Neural-network predictions for real and hypothetical materials

glassy Ba$_{32.7}$Hf$_{11.5}$O$_{55.8}$
functional: ML-r²SCAN
remark: a learned potential made the glass
total dielectric constant (electronic + ionic): 16.4

glassy Hf$_{31.3}$Al$_{3.5}$O$_{60}$N$_{5.2}$
functional: ML-r²SCAN
remark: a learned potential made the glass
total dielectric constant (electronic + ionic): 19.3

amorphous Ge54Al39Zn7 oxide
functional: ML-r²SCAN
remark: a learned potential made the glass
total dielectric constant (electronic + ionic): 8.2

glassy Zn$_{28.7}$Hf$_{11.3}$Al$_{3.5}$O$_{56.5}$
functional: ML-r²SCAN
remark: a learned potential made the glass
total dielectric constant (electronic + ionic): 14.7

glassy gallium-germanium-selenium (29 at.% Ga, 36 at.% Ge and 35 at.% Se)
functional: ML-r²SCAN
remark: a learned potential made the glass
total dielectric constant (electronic + ionic): 16.8

glassy Si$_{26.6}$Li$_{10.9}$B$_{1.6}$O$_{60.9}$
functional: ML-r²SCAN
remark: a learned potential made the glass
total dielectric constant (electronic + ionic): 5.06

amorphous Sn66S34 oxide
functional: ML-r²SCAN
remark: a learned potential made the glass
total dielectric constant (electronic + ionic): 10.8

glassy B$_{22}$Ca$_{20.3}$Al$_{1.8}$O$_{55.9}$
functional: ML-r²SCAN
remark: a learned potential made the glass
total dielectric constant (electronic + ionic): 8.8

amorphous Si66Lu34 oxide
functional: ML-r²SCAN
remark: a learned potential made the glass
total dielectric constant (electronic + ionic): 7.05

amorphous Al58As23Y19 oxide
functional: ML-r²SCAN
remark: a learned potential made the glass
total dielectric constant (electronic + ionic): 10.5

amorphous Ti57Ta43 oxide
functional: ML-r²SCAN
remark: a learned potential made the glass
total dielectric constant (electronic + ionic): 24.7

glassy Hf$_{17.6}$Si$_{12.9}$Sc$_{3.4}$O$_{66.1}$
functional: ML-r²SCAN
remark: a learned potential made the glass
total dielectric constant (electronic + ionic): 11.6

amorphous Ge53Fe47 oxide
functional: ML-r²SCAN
remark: a learned potential made the glass
total dielectric constant (electronic + ionic): 9.2

glassy germanium-phosphorus-tellurium-selenium (7 at.% Ge, 10 at.% P, 59 at.% Te and 24 at.% Se)
functional: ML-r²SCAN
remark: a learned potential made the glass
total dielectric constant (electronic + ionic): 24.7

glassy In$_{20.4}$Hf$_{11.5}$Sn$_{3.3}$Ga$_{1.9}$O$_{63}$
functional: ML-r²SCAN
remark: a learned potential made the glass
total dielectric constant (electronic + ionic): 16.8

amorphous Si61Co39 oxynitride with 32% N
functional: ML-r²SCAN
remark: a learned potential made the glass
total dielectric constant (electronic + ionic): 7.9